Estimates, from a fitted model

# ML-estimated band gap E_g [electron volts]; ML-estimated characteristic Debye temperature [kelvin]; ML-estimated thermal conductivity [W/m·K]; ML-estimated energy of formation [eV/atom]
RbBiTe2 (rubidium bismuth telluride) = 0.58, 157, 0.68, -0.61
PbTe0.5Se0.35S0.12O0.03 = 0.36, 167, 0.90, -0.42
Co0.46Fe0.54O = 2.6, 456, 6.6, -1.40
Co2Cu2I4Mo3O22 = 2.3, 284, 1.37, -1.16
Tl4Zn(SnSe3)2 = 1.2, 131, 0.364, -0.47
SbTeCd = 0.66, 160, 1.16, -0.24
CsTa3Te2O12 = 3.9, 303, 1.71, -2.38
RbSmGeS4 = 3.1, 213, 1.08, -1.48
Cs0.7K1.3NbCuS4 = 2.7, 193, 0.97, -1.19
SrMn(SiS3)2 = 3.0, 294, 1.35, -1.27
Rb2TeI5.92Nb0.08 = 1.4, 109, 0.442, -0.83
Ga6SbAs5 = 1.0, 324, 11.5, -0.37
Cs2Hg3F8 (cesium mercury fluoride) (space group Cm, monoclinic) = 3.8, 164, 0.88, -2.03
Ba3Al2Sn3O12 (barium aluminum tin oxide) = 3.8, 437, 2.85, -2.78
K2Hg3Se4 (potassium mercury selenide) = 1.9, 137, 0.427, -0.67
MgInGaS4 (magnesium indium gallium sulfide) = 3.2, 285, 2.06, -1.09